Within ML-HSE06 + SOC, MgS/AlAs0.75P0.25 on In0.1875Al0.8125As(001) (remark: this method failed a lab check) is found to have a hole barrier from the first layer into the second of -2.05 eV.

Within ML-r2SCAN+rVV10, a (010)-oriented surface of lithium chromium sulfide LiCr₅S₈ (Cm, monoclinic) is found to have an ionization energy of 5.53 eV.

V on Ag's site in AgAlThO4 (Pnma) was studied in ML-HSE06 hybrid DFT (remark: further charges may be stable), where its transition level above valence band (+1/0) equals 2.86 eV.

Within ML-r2SCAN+rVV10, the (120) surface of CsScGeSe4 (I-4) is found to have a surface energy of 0.35 J/m2.

an Ag(001) coating on CuAl2-structured Ni₂B(112) was studied in ML-r2SCAN+rVV10 (remark: this method failed a lab check), where its work of separation equals 2.64 J/m².

Within ML-r2SCAN+rVV10 with HSE06 band edges, P-31m Ta2N(11-2-1) on R-3c LaAlO3(0001) (remark: this method failed a lab check) is found to have an electron barrier of 0.83 eV.

a PdNb/ZrO₂ stack was studied in ML-r2SCAN meta-GGA (remark: a learned potential made the glass), where its unrelaxed work of separation equals 2.43 J/m².

Within ML-r2SCAN meta-GGA, the (10-11) surface of CsAgTe (P-6m2) (from the bulk band edges) is found to have an ionization energy of 3.39 eV.

Within ML-r2SCAN meta-GGA, a (112)-oriented surface of Pt-In-Sn compound Pt₂In₃Sn₃ (Pmmm, orthorhombic) is found to have a surface energy of 0.50 J/m2.

An Er_Ba center in barium fluorozirconate (BaZrF₆) (Cmme, orthorhombic) was studied in ML-r2SCAN with HSE06 band edges (remark: further charges may be stable; 4f levels left out), where its transition level above valence band (+1/0) equals 7.27 eV.

TlCuCdSiS4 (P31) was studied in ML-r2SCAN meta-GGA, where its bulk modulus equals 46.1 GPa.

the Mg-In-Ga compound MgIn₂Ga₉ (P4/mmm, tetragonal) was studied in ML-r2SCAN meta-GGA, where its formation energy equals 0.09 eV/atom.

Within ML-HSE06 hybrid DFT, AgSr₂PoO₆ (I4/mmm, tetragonal) is found to have a predicted band gap of 0.51 eV.

the potassium gallium telluride KGaTe₂ (I4/mcm, tetragonal) was studied in ML-HSE06 hybrid DFT, where its electronic permittivity equals 6.60.

AgRbHI₂F₁₃ (Pna2₁, orthorhombic) was studied in ML-r2SCAN meta-GGA, where its mean electron effective mass equals 5.0 m_e.

Within ML-r2SCAN+rVV10, Ga16As15P (I-43m) is found to have a bulk modulus of 75 GPa.

Within ML-r2SCAN meta-GGA, glassy GeSiTe (atomic ratio Ge:Si:Te = 32:17:51) (remark: a learned potential made the glass) is found to have a static dielectric constant of 20.2.

glassy Zn–Sr–O (38 at.% Zn, 12 at.% Sr and 50 at.% O) was studied in ML-r2SCAN+rVV10 (remark: a learned potential made the glass), where its density equals 5.23 g/cm³.

A (100)-oriented surface of lithium tantalum oxide Li₅TaO₅ (C2/c, monoclinic) was studied in ML-r2SCAN meta-GGA, where its ionization energy equals 5.11 eV.

Within ML-RPBE, a Nb₄AsSe(001) slab (Pmma, orthorhombic) is found to have an adsorption energy of OOH by RPBE of 4.01 eV.

Within ML-r2SCAN+rVV10 with HSE06 band edges, P63mc GaN(11-20) on P63/mmc InSe(0001) is found to have a valence offset (film less substrate) of -0.49 eV.

C₆H₁₂AgO₁₄P₂ (P1̄, triclinic) was studied in ML-r2SCAN+rVV10, where its mean electron effective mass equals 11.8 m_e.

V and Pt on each other's sites in Sc2VPtC (P4/mmm) (charge: 0) was studied in ML-r2SCAN meta-GGA, where its energy to exchange two nearby atoms equals 2.88 eV.

Within ML-r2SCAN with HSE06 band edges, interstitial Ca in CdCa3S4 (P-43m) (in the growth that favours it most) (remark: further charges may be stable) is found to have a formation energy with Fermi level in mid gap of 1.15 eV.